| Crystal | Space group | Functional | Debye temperature θ_D [K] |
|---|---|---|---|
| intermetallic Sc2RhIr2 | P-3m1, trigonal | ML-r2SCAN | 316 |
| ScTc2O6 | P21/c | ML-r2SCAN | 643 |
| calcium iridium carbide (Ca2IrC2) | P2/m, monoclinic | ML-r2SCAN | 320 |
| intermetallic Mg56Ga6Pd5Ru7 | C2/m, monoclinic | ML-r2SCAN | 372 |
| Rh2P | Pnma | ML-r2SCAN | 334 |
| intermetallic TiZn2Ba | Cmcm, orthorhombic | ML-r2SCAN | 220 |
| MgAsPd2Rh2Au | Pmmm, orthorhombic | ML-r2SCAN | 307 |
| calcium manganese nickel phosphide (Ca2Mn6Ni6P7) | Pm, monoclinic | ML-r2SCAN | 484 |
| titanium niobium indium carbide (TiNbInC) | P4/mmm, tetragonal | ML-r2SCAN | 501 |
| lead ruthenium oxide (Pb16Ru15O48) | P-1, triclinic | ML-r2SCAN | 342 |
| calcium yttrium gold arsenide (CaYAuAs3) | Cmcm, orthorhombic | ML-r2SCAN+rVV10 | 209 |
| TaNi2TeO | P4/mmm, tetragonal | ML-r2SCAN+rVV10 | 263 |